As4 Cr3 O16 Sr3 (P-1, #2) / ML-r²SCAN+U / mean sound speed: 3.27 km/s
Co3 Eu1 O19 P5 W1 (P3_1, #144) / ML-r²SCAN+U / mean sound speed: 3.46 km/s
B1 Mn15 Ni47 Si1 (Imm2, #44) / ML-r2SCAN meta-GGA / mean sound speed: 3.66 km/s
Co3 Mg1 Si4 Zn2 (P-4m2, #115) / ML-r2SCAN meta-GGA / mean sound speed: 3.74 km/s
Ca2ZnSbP (P21/m) / ML-r²SCAN+rVV10 / mean sound speed: 2.73 km/s
Mn1 Pd1 (P-6m2, #187) / ML-r2SCAN meta-GGA / mean sound speed: 2.87 km/s
As4 Mg3 Ru2 (Pnnm, #58) / ML-r2SCAN meta-GGA / mean sound speed: 2.98 km/s
BiI3 (C2/m) / ML-r²SCAN+rVV10 / mean sound speed: 1.178 km/s
Al9 Cu4 Y11 (Cmmm, #65) / ML-r2SCAN meta-GGA / mean sound speed: 3.31 km/s
RaNbF7 (P21/m) / ML-r2SCAN meta-GGA / mean sound speed: 2.08 km/s
Ca6Fe23 (Fm-3m) / ML-r2SCAN meta-GGA / mean sound speed: 3.32 km/s
Mg2 O5 Sb2 (P-1, #2) / ML-r2SCAN meta-GGA / mean sound speed: 2.96 km/s
Ca2 Cu4 P3 Sb1 (P-4m2, #115) / ML-r2SCAN meta-GGA / mean sound speed: 2.93 km/s
In3 Ni5 Pt2 Yb1 Zr3 (P-62m, #189) / ML-r2SCAN meta-GGA / mean sound speed: 2.47 km/s
Ni2 Sb1 Zn1 (Cmcm, #63) / ML-r2SCAN meta-GGA / mean sound speed: 2.58 km/s
H8 Li6 O4 (P-1, #2) / ML-r²SCAN+rVV10 / mean sound speed: 3.64 km/s
Ge2 V2 Y1 (I4/mmm, #139) / ML-r2SCAN meta-GGA / mean sound speed: 3.40 km/s
Mg5Al4Bi (P4/mmm) / ML-r2SCAN meta-GGA / mean sound speed: 2.55 km/s
B3 Ru1 V1 (Cmcm, #63) / ML-r2SCAN meta-GGA / mean sound speed: 5.78 km/s
Co4 Ga2 P1 Pt1 Y2 (F-43m, #216) / ML-r2SCAN meta-GGA / mean sound speed: 2.85 km/s
Ba1 Pt1 Si3 (I4mm, #107) / ML-r2SCAN meta-GGA / mean sound speed: 3.20 km/s
Al1 Pt5 Sb1 (P4/mmm, #123) / ML-r2SCAN meta-GGA / mean sound speed: 2.43 km/s
Co1 Cu2 Ni5 (I4/mmm, #139) / ML-r2SCAN meta-GGA / mean sound speed: 3.50 km/s
Cu1 Ir2 Y2 (Immm, #71) / ML-r2SCAN meta-GGA / mean sound speed: 2.20 km/s
TiV4Ga6NiO22 (P3m1) / ML-r²SCAN+U / mean sound speed: 4.10 km/s
Pt4 Sr3 Zn7 (C2/m, #12) / ML-r2SCAN meta-GGA / mean sound speed: 1.88 km/s
Ga3 La2 Mn4 Si1 (P-4m2, #115) / ML-r2SCAN meta-GGA / mean sound speed: 3.08 km/s
Ag4 Ba1 Ge2 (Cmmm, #65) / ML-r2SCAN meta-GGA / mean sound speed: 2.11 km/s
Ba1 F1 P1 Sr1 (P-4, #81) / ML-r2SCAN meta-GGA / mean sound speed: 2.32 km/s
Pb1 Pt2 Zr5 (Cmcm, #63) / ML-r2SCAN meta-GGA / mean sound speed: 2.22 km/s
Ba1 Ni3 Si2 (Imma, #74) / ML-r2SCAN meta-GGA / mean sound speed: 2.94 km/s
Ru4 Si1 Y3 (P4/mmm, #123) / ML-r2SCAN meta-GGA / mean sound speed: 2.91 km/s